Estimates from a network trained on simulations for materials that may not exist (not calculations).

NiGe(101) [Pnma]/GeSb2Te4(0001) [R-3m] Schottky contact by ML-r²SCAN+rVV10 with HSE06 band edges (remark: this method failed a lab check) => n-type Schottky barrier 0.01 eV
Pmn21 WTe2(001) on P63cm GdInO3(11-20) by ML-r²SCAN+rVV10 with HSE06 band edges (remark: this method failed a lab check; 4f levels left out) => n-type Schottky barrier 1.59 eV
ThSe(100) [Fm-3m]/Si2N2O(100) [Cmc2_1] Schottky contact, coincidence cell 2 by ML-r²SCAN+rVV10 with HSE06 band edges (remark: this method failed a lab check) => n-type Schottky barrier 3.21 eV
NbGe2(10-10) [P6_222]/ZnSiAs2(110) [I-42d] Schottky contact by ML-r²SCAN+rVV10 with HSE06 band edges (remark: this method failed a lab check) => n-type Schottky barrier 1.10 eV
Fm-3m Pd(111) on Fm-3m SnF3(100) by ML-r²SCAN+rVV10 with HSE06 band edges (remark: this method failed a lab check) => n-type Schottky barrier 1.57 eV
In(101) [I4/mmm]/CsPbCl3(100) [Pm-3m] Schottky contact by ML-r²SCAN+rVV10 with HSE06 band edges (remark: this method failed a lab check) => n-type Schottky barrier 0.42 eV
Fm-3m Au(100) on I-42d CuAlS2(110) by ML-r²SCAN+rVV10 with HSE06 band edges (remark: this method failed a lab check) => n-type Schottky barrier 1.88 eV
P41212 Ti5Si4(001) on Fm-3m Li2S(110) by ML-r²SCAN+rVV10 with HSE06 band edges (remark: this method failed a lab check) => n-type Schottky barrier 1.36 eV
Ti2AlN(0001) [P6_3/mmc]/Bi2GeO5(100) [Cmc2_1] Schottky contact by ML-r²SCAN+rVV10 with HSE06 band edges (remark: this method failed a lab check) => n-type Schottky barrier 1.18 eV
Pt(111) [Fm-3m]/MgSb2O6(100) [P4_2/mnm] Schottky contact, coincidence cell 2 by ML-r²SCAN+rVV10 with HSE06 band edges (remark: this method failed a lab check) => n-type Schottky barrier 0.67 eV
ZrH2(101) [I4/mmm]/AlInP2(100) [P-4m2] [zincblende (110)] Schottky contact by ML-r²SCAN+rVV10 with HSE06 band edges (remark: this method failed a lab check) => n-type Schottky barrier 0.81 eV
Mo5Ge3(100) [I4/mcm]/CaMg2Sb2(0001) [P-3m1] Schottky contact, coincidence cell 3 by ML-r²SCAN+rVV10 with HSE06 band edges (remark: this method failed a lab check) => n-type Schottky barrier 0.64 eV
AlTi4N3(0001) [P6_3/mmc]/Ag2GeS3(110) [Cmc2_1] Schottky contact by ML-r²SCAN+rVV10 with HSE06 band edges (remark: this method failed a lab check) => n-type Schottky barrier 0.24 eV
SrRuO3(010) [Pnma]/SrBi2Ta2O9(100) [Cmc2_1] Schottky contact by ML-r²SCAN+rVV10 with HSE06 band edges (remark: this method failed a lab check) => n-type Schottky barrier 1.17 eV
Ag(111) [Fm-3m]/MgAl2C2(0001) [P-3m1] Schottky contact by ML-r²SCAN+rVV10 with HSE06 band edges (remark: this method failed a lab check) => n-type Schottky barrier 1.76 eV
P63/mmc Ta2AlC(0001) on I4/mmm Tb2O2Te(102) by ML-r²SCAN+rVV10 with HSE06 band edges (remark: this method failed a lab check; 4f levels left out) => n-type Schottky barrier 0.22 eV
Fm-3m Ca(100) on Cmce P(010) by ML-r²SCAN+rVV10 with HSE06 band edges (remark: this method failed a lab check) => n-type Schottky barrier 0.20 eV
SrGa4(101) [I4/mmm]/MgO(100) [Fm-3m] Schottky contact, coincidence cell 2 by ML-r²SCAN+rVV10 with HSE06 band edges (remark: this method failed a lab check) => n-type Schottky barrier 2.84 eV
TiSe2(0001) [P-3m1]/MgSe(100) [Fm-3m] Schottky contact by ML-r²SCAN+rVV10 with HSE06 band edges (remark: this method failed a lab check) => n-type Schottky barrier 2.31 eV
ZrIr3(100) [Pm-3m]/LaAlO3(11-20) [R-3c] Schottky contact by ML-r²SCAN+rVV10 with HSE06 band edges (remark: this method failed a lab check) => n-type Schottky barrier 1.51 eV
Pm-3m TbHg(100) on R-3 ZnSnF6(01-12) by ML-r²SCAN+rVV10 with HSE06 band edges (remark: this method failed a lab check; 4f levels left out) => n-type Schottky barrier 0.11 eV
ZrH2(101) [I4/mmm]/CaO(100) [Fm-3m] Schottky contact by ML-r²SCAN+rVV10 with HSE06 band edges (remark: this method failed a lab check) => n-type Schottky barrier 1.64 eV
WB2(0001) [P6_3/mmc]/InGaP2(100) [P-4m2] [zincblende (110)] Schottky contact, coincidence cell 3 by ML-r²SCAN+rVV10 with HSE06 band edges (remark: this method failed a lab check) => n-type Schottky barrier 0.70 eV
TiSi(110) [Pnma]/LiAlSi(110) [F-43m] Schottky contact by ML-r²SCAN+rVV10 with HSE06 band edges (remark: this method failed a lab check) => n-type Schottky barrier 0.17 eV